Surrogate-model predictions

{"compound": "beta-Ga2O3", "system": "defect pair of molybdenum at the gallium position and a vacancy on the oxygen sublattice", "method": "ML-predicted HSE06", "remark": "shallow levels aren't counted", "transition level above valence band (+1/0) [eV]": 3.04}
{"compound": "wurtzite GaN", "system": "defect pair of silicon at the gallium position and titanium at the gallium position", "method": "surrogate HSE06", "binding energy (positive if they attract) (Fermi level at the conduction band's bottom) [eV]": 0.08}
{"compound": "β-SiC", "system": "defect pair of molybdenum at the silicon position and the sodium interstitial", "method": "surrogate HSE06", "binding energy (positive if they attract) (Mo_Si(+1) + Na_i(+1) → Mo_Si–Na_i(+2)) [eV]": -0.19}
{"compound": "alpha-Al2O3", "system": "defect pair of iron at the aluminum position and phosphorus at the aluminum position", "method": "ML-estimated HSE06", "binding energy (positive if they attract) (between neutral defects) [eV]": 1.36}